Machine-learning estimates, not calculations

With ML-estimated HSE, we obtain for Ag on Hf's site next to Na on Hf's site in HfZrO4 in Pc (an ordered alloy) (remark: shallow levels aren't counted) a (-2/-3) charge transition level above the VBM of 1.73 eV.

With ML-estimated HSE, we obtain for Cl on C's site next to S on C's site in C in Fd-3m (remark: shallow levels aren't counted) a (+2/+1) charge transition level above the VBM of 1.52 eV.

With ML-HSE, we obtain for Ni on In's site next to interstitial Cu in bixbyite In2O3 in Ia-3 (remark: shallow levels aren't counted) a (+2/+1) charge transition level above the VBM of 0.78 eV.

Calculations on Y<sub>Al</sub>-Sr<sub>Al</sub> in sapphire (Al<sub>2</sub>O<sub>3</sub>) with surrogate HSE (remark: shallow levels aren't counted) yield a (0/-1) charge transition level above the VBM of 1.3 eV.